# Properties predicted by machine learning

crystal	symmetry	system	method	remark	result
MgPdSb	F-43m	(310) surface	ML-DFT-PBEsol	-	work function 4.3 eV
Zr6B6CN	Pmm2	-	ML-DFT (r2SCAN)	-	bulk modulus 227 GPa
YFeBIrRu	R-3	-	ML-DFT (r2SCAN)	-	bulk modulus 188 GPa
Ba0.5Pb0.5HfO3/K0.5Ag0.5Ta0.75Sb0.25O3 on PrScO3(001)	-	-	an ML model of a dielectric-dependent hybrid with spin–orbit coupling	this method failed a lab check	hole barrier from the first layer into the second 0.6 eV
amorphous Al0.46Si0.34Mg0.12Sc0.08Ox	-	-	ML-DFT (r2SCAN)	a learned potential made the glass	formation energy -3.1 eV/atom
Rh	P63/mmc	dilute S solute	ML-DFT (r2SCAN)	-	heat of solution from its element 0.9 eV
Pt5GeSb	P4/mmm	(111) surface	ML-DFT (r2SCAN)	-	work function 4.9 eV
Ni3Mn(SnO3)4	P-1	-	ML-r2SCAN+U	-	formation energy -1.7 eV/atom